Predictions of a model fitted to DFT for known or invented materials

[ML-r2SCAN] SrMg2Ga (space group P4/nmm): unscreened plasma frequency = 3.88 eV
[ML-r2SCAN] Ba₂Ga₅Re₃NiAg₃ (space group Imma, #74): unscreened plasma frequency = 2.77 eV
[ML-r2SCAN] SrMn₄FeGe₄ (space group I4̄m2, #119): unscreened plasma frequency = 1.50 eV
[ML-r2SCAN] BiZrBa₄ (space group P4/mmm, #123): unscreened plasma frequency = 1.83 eV